Approximate values from a learned model for possibly hypothetical materials

cubic cesium fluoride (#221) by ML-r²SCAN -> hole effective mass 2.45 m_0